To the reader: each result here is what a machine-learned model estimates the named functional would give, not a calculation or measurement. Some random noise has been added.

Question: For Cr at an interstitial site at the interface between V3Rh (relaxed from COD 1538188) and SiGe(001) (remark: an idealized interface), what is the segregation energy (final minus initial energy as the dopant leaves the semiconductor interior for the best interface site) in estimated r2SCAN? Answer: -3.81 eV.
Using estimated r2SCAN, we find that the interface segregation energy (referenced to the dopant inside the semiconductor, negative if the best interface site attracts it) for an interface between Zr and Si(111) containing a single W interstitial (remark: an idealized interface) is -4.0 eV.
In the estimated r2SCAN description of a single B atom replacing Si at an interface site in the NbNi3/SiGe(001) stack (remark: an idealized interface), the dopant segregation energy is about -1.13 eV.
The estimated r2SCAN result for the segregation energy (minimum dopant energy over interface sites minus its energy within the semiconductor) of an interface between Er (hcp) and SiGe(001) containing an extra H atom between lattice sites (remark: an idealized interface) is -2.1 eV.
For the Pt interstitial where Cd meets Si(110) (remark: an idealized interface), the bulk-to-interface segregation energy at the estimated r2SCAN level of theory is -1.5 eV.
For reference, the estimated r2SCAN best-site segregation energy (interface minus semiconductor interior) for the Ta interstitial placed at the VSi2-on-Si(110) interface (remark: an idealized interface) is about -1.62 eV.
The estimated r2SCAN number for the interface segregation energy (lowest-energy interface site minus semiconductor bulk site) of one Sc atom in an interstitial position placed at the YPd3 (relaxed from COD 1522384)-on-Ge(001) interface (remark: an idealized interface) is -0.97 eV.
Result for Ti3Rh5 on Ge(001) with Si occupying one Ge site at the interface (remark: an idealized interface), estimated r2SCAN level, segregation energy (best interface site versus semiconductor bulk, negative values favour pile-up): -0.31 eV.
Applied to an extra Al atom between lattice sites at the interface of Pt3Ga on Si(001) (remark: an idealized interface), estimated r2SCAN gives the segregation energy (negative when the best interface site is more stable than a site inside the semiconductor) as -3.3 eV.
The estimated r2SCAN functional places the segregation energy per atom (most stable interface position minus a position inside the semiconductor) for an extra Mn atom between lattice sites at the junction of amorphous ErLaO3 and Si(001) (remark: an idealized interface; a learned potential made the glass) at -1.77 eV.
Question: For Sc5Si3 on SiGe(001) with the Al-on-Si substitution at the interface (remark: an idealized interface), what is the segregation energy (final minus initial energy as the dopant leaves the semiconductor interior for the best interface site) in estimated r2SCAN? Answer: -1.1 eV.
What does estimated r2SCAN give for the interfacial dopant segregation energy of substitutional Se at an interface site in the Mo3Ga/Si(110) stack (remark: an idealized interface)? -2.5 eV.
At the estimated r2SCAN level, the segregation energy for S on a host lattice site at the plane of contact between Yb and Si(111) (remark: an idealized interface) is -1.5 eV.
The short answer is that the estimated r2SCAN segregation energy (dopant energy at the best interface site minus that inside the semiconductor) for a single Ti interstitial at the interface of SiGe(110) with an overlayer of Ru2Si (remark: an idealized interface) is -2.34 eV.
